ML-r2SCAN gives Sr3Nb4OsO13 (R3m) an ε$_2$ at 3 eV excluding the intraband (Drude) term of 1.5.
ML-r2SCAN gives Sr2Au6AlAs (R-3m) an ε$_2$ at 3 eV excluding the intraband (Drude) term of 7.4.
ML-r2SCAN gives trigonal ScMgAlAg (P$\bar{3}$m1) an ε$_2$ at 3 eV excluding the intraband (Drude) term of 14.
ML-r2SCAN predicts that cubic ScHfFePt (F$\bar{4}$3m) has an ε$_2$ at 3 eV excluding the intraband (Drude) term of 12.
ML-r2SCAN gives Sc6Ge2SeS3 (C2/m) an ε$_2$ at 3 eV excluding the intraband (Drude) term of 9.
ML-r2SCAN predicts that tetragonal TiPd$_2$Nb (I4/mmm) has an ε$_2$ at 3 eV excluding the intraband (Drude) term of 15.
ML-r2SCAN predicts that hexagonal Ca$_6$LaPt$_3$ (P6$_3$mc) has an ε$_2$ at 3 eV excluding the intraband (Drude) term of 4.2.
ML-r2SCAN predicts that orthorhombic Ga$_5$Zn (Cmmm) has an ε$_2$ at 3 eV excluding the intraband (Drude) term of 5.5.
ML-r2SCAN gives hexagonal CaRhSn (P$\bar{6}$2c) an ε$_2$ at 3 eV excluding the intraband (Drude) term of 10.
ML-r2SCAN gives FrSrCu10 (Pmmm) an ε$_2$ at 3 eV excluding the intraband (Drude) term of 7.8.
ML-r2SCAN gives hexagonal Zr$_{24}$BiTe$_7$Mo$_4$ (P$\bar{6}$2m) an ε$_2$ at 3 eV excluding the intraband (Drude) term of 17.
ML-r2SCAN gives tetragonal Ti$_4$WMn$_5$ (P4/mmm) an ε$_2$ at 3 eV excluding the intraband (Drude) term of 28.
ML-r2SCAN predicts that orthorhombic Nb$_{12}$Sn$_3$Bi (Pmmm) has an ε$_2$ at 3 eV excluding the intraband (Drude) term of 21.
ML-r2SCAN gives cubic CrMnRhSc (F$\bar{4}$3m) an ε$_2$ at 3 eV excluding the intraband (Drude) term of 13.
ML-r2SCAN gives Hf4NS5 (C2/m) an ε$_2$ at 3 eV excluding the intraband (Drude) term of 7.2.
ML-r2SCAN gives tetragonal Sr$_2$RuCuN (P4/mmm) an ε$_2$ at 3 eV excluding the intraband (Drude) term of 6.2.